Estimates for ideal, clean interfaces

- Pm-3n W(100) on Pnma Co2Si(001): estimated r²SCAN+rVV10 ideal work of separation (W_sep) 5.5 J/m2
- Li3Sb(111)/CaCl2(110): estimated r²SCAN+rVV10 ideal work of separation (W_sep) 0.4 J/m2
- Pm-3m LaMg(110) on Pm-3m ThRh3(110): estimated r²SCAN+rVV10 ideal work of separation (W_sep) 4.1 J/m2
- ZrTe(10-11)/Fe3O4(110): estimated r²SCAN+rVV10 ideal work of separation (W_sep) 2.2 J/m2
- Pb(111)/Ti5Si3(10-11): estimated r²SCAN+rVV10 ideal work of separation (W_sep) 2 J/m2
- Pd2Si(10-10)/DyH2(111): estimated r²SCAN+rVV10 ideal work of separation (W_sep) 2.9 J/m2
- GaAs(110)/GaGeTe(0001): estimated r²SCAN+rVV10 ideal work of separation (W_sep) 0.2 J/m2
- VRh3(110)/Au(111): estimated r²SCAN+rVV10 ideal work of separation (W_sep) 3.3 J/m2
- Pd(001) on ScPO4(100) (zircon structure): estimated r²SCAN+rVV10 (remark: this method failed a lab check: a work of adhesion's change between two substrates) separation work 0.8 J/m2
- Re(0001)/Nb5Si3(110): estimated r²SCAN+rVV10 ideal work of separation (W_sep) 4.6 J/m2
- hexagonal Co(10-11)/AgI(110): estimated r²SCAN+rVV10 (remark: this method failed a lab check: work of separation) ideal work of separation (W_sep) 1.2 J/m2
- P4/mmm FePd(101) on P63/mmc MoS2(0001): estimated r²SCAN+rVV10 (remark: this method failed a lab check: work of separation) ideal work of separation (W_sep) 1.2 J/m2
- Pa-3 PtP2(100) on Pnma CsPbBr3(010): estimated r²SCAN+rVV10 ideal work of separation (W_sep) 0.6 J/m2
- P-31c Ti3O(10-11) on Pm-3m TbZn(110): estimated r²SCAN+rVV10 ideal work of separation (W_sep) 3 J/m2
- Ce(001) coating on HfSiO4(101): estimated r²SCAN+rVV10 (remark: this method failed a lab check: a work of adhesion's change between two substrates) separation work 1.9 J/m2
- Ni(100)/PtSe2(0001): estimated r²SCAN+rVV10 ideal work of separation (W_sep) 2.1 J/m2
- ScGe(111)/YbIn(100): estimated r²SCAN+rVV10 ideal work of separation (W_sep) 1.8 J/m2
- I-42d CuAlTe2(103) on P-3m1 CaMg2N2(0001): estimated r²SCAN+rVV10 ideal work of separation (W_sep) 0.6 J/m2
- RbDyS2(11-20)/NaHoS2(0001): estimated r²SCAN+rVV10 ideal work of separation (W_sep) 0.6 J/m2
- Fm-3m KI(110) on F-43m TiPtGe(110): estimated r²SCAN+rVV10 ideal work of separation (W_sep) 0.8 J/m2
- TiIr3(110)/Li2AgSb(100): estimated r²SCAN+rVV10 (remark: this method failed a lab check: work of separation) ideal work of separation (W_sep) 2.7 J/m2
- PdCu3(110)/Nb3Si(110): estimated r²SCAN+rVV10 ideal work of separation (W_sep) 4.3 J/m2
- CuS2(100)/V2AlC(0001): estimated r²SCAN+rVV10 ideal work of separation (W_sep) 4.9 J/m2
- BaZrO3(110)/tetragonal ZrO2(001): estimated r²SCAN+rVV10 ideal work of separation (W_sep) 2.1 J/m2